These calculated values have been blurred a little, so none is exact

{"compound": "rutile germanium(IV) oxide", "space_group": "P4₂/mnm", "system": "tungsten interstitial migration, charge state +3, unpaired electrons: 1", "method": "approximate r2SCAN meta-GGA", "migration barrier (along [0 0 1]) [eV]": 2.52}
{"compound": "monoclinic gallium sesquioxide", "system": "N(O)–N(O) pair", "method": "approximate HSE06 hybrid DFT", "binding energy (positive if they attract) (N_O(-1) + N_O(-1) → N_O–N_O(-2)) [eV]": -0.39}
{"compound": "zinc blende boron nitride", "system": "Mg(B)–Vac(B) pair", "method": "approximate HSE06 hybrid DFT", "remark": "Mg_B–v_B can rearrange into a lower defect", "transition level above valence band (-2/-3) [eV]": 2.56}
{"compound": "tetragonal tin(II) oxide", "space_group": "P4/nmm", "system": "oxygen-vacancy-assisted migration of oxygen-site sulfur, charge state +2", "method": "approximate r2SCAN meta-GGA", "migration barrier (within the (0 0 1) plane) [eV]": 0.46}
{"compound": "HfZrO4", "space_group": "Pc", "system": "W on Hf's site next to interstitial H, an ordered alloy", "method": "approximate HSE06 hybrid DFT", "transition level above valence band (-1/-2) [eV]": 4.17}
{"compound": "polar orthorhombic hafnium(IV) oxide", "space_group": "Pca2₁", "system": "C(O)–F(O) pair", "method": "approximate HSE06 hybrid DFT", "binding energy (positive if they attract) (C_O(+3) + F_O(+1) → C_O–F_O(+4)) [eV]": 0.05}
{"compound": "C (carbon)", "space_group": "Fd3̄m", "system": "Mg(C)–O(C) pair", "method": "approximate HSE06 hybrid DFT", "binding energy (positive if they attract) (Fermi level at the valence band's top) [eV]": 4.05}
{"compound": "monoclinic zirconium(IV) oxide", "system": "Ge(Zr)–Sr(Zr) pair", "method": "approximate HSE06 hybrid DFT", "remark": "the host may rearrange around Ge_Zr–Sr_Zr(0); the host may rearrange around Sr_Zr(0)", "binding energy (positive if they attract) (Ge_Zr(0) + Sr_Zr(0) → Ge_Zr–Sr_Zr(0)) [eV]": 1.06}
{"compound": "wurtzite GaN", "space_group": "P63mc", "system": "As on N's site next to B on Ga's site", "method": "approximate HSE06 hybrid DFT", "transition level above valence band (+2/+1) [eV]": 0.49}
{"compound": "4H-SiC", "space_group": "P63mc", "system": "Si on C's site next to interstitial F", "method": "approximate HSE06 hybrid DFT", "binding energy (positive if they attract) (Si_C(+1) + F_i(+1) + h⁺ → Si_C–F_i(+3)) [eV]": 1.92}
{"compound": "diamond cubic elemental silicon", "system": "Au(Si)–Mnᵢ pair", "method": "approximate HSE06 hybrid DFT", "binding energy (positive if they attract) (Au_Si(0) + Mn_i(+1) → Au_Si–Mn_i(+1)) [eV]": 1.3}
{"compound": "zinc blende SiGe", "system": "Vac(Ge)–Vac(Ge) pair, ordered mixed crystal", "method": "approximate HSE06 hybrid DFT", "remark": "v_Ge–v_Ge(0) can rearrange into a lower defect; v_Ge(0) can rearrange into a lower defect", "binding energy (positive if they attract) (v_Ge(0) + v_Ge(0) → v_Ge–v_Ge(0)) [eV]": 1.89}
{"compound": "YOF", "space_group": "R-3m", "system": "Zr migration by the interstitial mechanism, rhombohedral, charge +4", "method": "approximate HSE06 hybrid DFT", "remark": "In r2SCAN the search met a form with two or more host atoms on other elements' sites, 3.4 eV under the path's top; The lowest form's or the saddle's largest moves, in the smaller cell and then in HSE06, add up to over 0.8 Å, so HSE06's value is less sure", "migration barrier (within the (0 0 1) plane) [eV]": 3.53}
{"compound": "c-diindium trioxide", "system": "F(O)–Fᵢ pair", "method": "approximate HSE06 hybrid DFT", "remark": "F_i can rearrange into a lower defect", "binding energy (positive if they attract) (F_O(+1) + F_i(-1) → F_O–F_i(0)) [eV]": 0.34}
{"compound": "ZrSiO4", "space_group": "I41/amd", "system": "vanadium migration by the interstitial mechanism, zircon-type, charge +2, unpaired electrons: 3", "method": "approximate r2SCAN meta-GGA", "migration barrier (along [0 0 1]) [eV]": 1.07}
{"compound": "alpha-quartz silicon(IV) oxide", "system": "Sn(Si)–Sn(Si) pair", "method": "approximate HSE06 hybrid DFT", "binding energy (positive if they attract) (Sn_Si(0) + Sn_Si(0) → Sn_Si–Sn_Si(0)) [eV]": -0.3}